Surrogate-model predictions

Fd-3m LaNi2 (110)/Pm-3n Nb3Au (110) by ML-predicted r2SCAN+rVV10 -> work of separation 4.26 J/m²
P6222 TaGe2 (0001)/Cmc21 Ge2ON2 (100) by ML-predicted r2SCAN+rVV10 (remark: this method failed a lab check: work of separation) -> work of separation 2.8 J/m²
P21/c TlAsS2(001) on P-43m Cu3TaTe4(100) by ML-predicted r2SCAN+rVV10 -> work of separation 0.65 J/m²
Pnnm PtGe2 (010)/I41md NbP (001) by ML-predicted r2SCAN+rVV10 -> work of separation 3.13 J/m²